# Values estimated by a neural network for known or invented materials (not simulated directly)

ML-r²SCAN+rVV10 with HSE06 band edges gives Fe(110) on Al-ended LiAlO2(101) (γ-LiAlO2 structure) a Schottky barrier Φ$_{n}$ of 3.00 eV. ML-DFT-r2SCAN predicts that a Sr$_{3}$Sn gate on amorphous ZrO$_{2}$, interfacial oxygen 2 nm⁻² (remark: a learned potential made the glass; this method failed a lab check) has a gate electrode EWF of 3.46 eV. ML-r²SCAN+rVV10 gives the (111) surface of NaCuTe (Pnma) a surface energy σ of 0.43 J m⁻². ML-DFT-HSE06 predicts that interstitial B in K3BP2 (P21/c) (remark: further charges may be stable) has an acceptor ionization energy (0/-1) of 1.78 eV.